Every entry in this file is a machine-learned estimate of what the listed functional would return, not a calculated or measured result. Some random noise has been added.

The ML-estimated HSE06 data give the pairing energy (isolated neutral defects minus neutral pair, positive if bound) for a single Mg atom replacing W and substitutional As on the Se site on neighbouring sites in monolayer WSe2 as 0.96 eV.
When one Ru atom in an interstitial position in the interfacial region of Zr/Ge(111) (remark: an idealized interface) is treated with ML-estimated r2SCAN, the segregation energy per atom (most stable interface position minus a position inside the semiconductor) is -3.38 eV.
The value we adopt for the ML-estimated r2SCAN bulk-to-interface segregation energy of the N_Si substitutional defect at the interface between amorphous SrO and SiGe(001) (remark: an idealized interface; a learned potential made the glass) is -1.5 eV.
Within the ML-estimated r2SCAN approximation, the best-site segregation energy for substitutional P at the interface between Ca and Si(111) (remark: an idealized interface) takes the value about -0.9 eV.
The overall cluster binding energy (all species neutral, positive when more stable than the fully separated parts) that ML-estimated HSE06 assigns to the SnBi3V cluster in germanium is 4.88 eV.
Estimated dopant segregation energy for IrSi on SiGe(001) with an interstitial C atom at the interface (remark: an idealized interface) (ML-estimated r2SCAN): about -2.6 eV.
In the ML-estimated HSE06 description of Ti on the Ga sublattice adjacent to an empty Ga lattice site in crystalline InGaZnO4, with Ga and Zn ordered in rows, the binding energy (drop in energy from two distant neutral defects to one neutral pair) is 2.8 eV.
For the capture energy (drop in energy on adding one neutral interstitial to the neutral cluster) for a single Li interstitial attached to a cluster of two Sb substituted next to a vacancy in Si (Fd-3m), the ML-estimated HSE06 value is 1.40 eV.
We report the ML-estimated HSE06 neutral complex binding energy for the first-neighbour pair formed by Sb at a site normally held by Zn and Bi occupying one Zn site in ZnO (P63mc) as 0.9 eV.
Modelling substitutional W on the Ge site as a nearest neighbour of vanadium on the Ge sublattice in SiGe, ordered as zinc blende (the real alloy is random) (remark: all defects neutral) with ML-estimated HSE06, one finds that the defect-pair binding energy is 1.5 eV.
Note on the nearest-neighbour configuration of the C-on-Si substitution and a single Zn interstitial in HfSiO4: pair stabilization energy (energy saved by combining two neutral defects into a neutral complex) with ML-estimated HSE06 is about 2.03 eV.
The relaxed separation energy per unit area obtained with ML-estimated r2SCAN for the interface between CuAu(101) and rutile-type SnO2(101) containing Ti impurities at 9.6e14 cm⁻² (remark: not checked against measurements) is 1.92 J/m².
For CuAl2-type Ta2B(101) covered first with a sheet density of 1.0e15 H atoms per cm² and then with W(110) (remark: this method has passed no lab check, and failed one on pairs that react), the relaxed work of separation (impurity left on the energetically preferred surface) expected from ML-estimated r2SCAN+rVV10 is 3.62 J/m2.
Applied to an interface between ScGa3 (relaxed from COD 1523115) and Si(110) containing a substitutional Se atom (remark: an idealized interface), ML-estimated r2SCAN gives the segregation energy (dopant energy at the best interface site minus that inside the semiconductor) as about -3.45 eV.
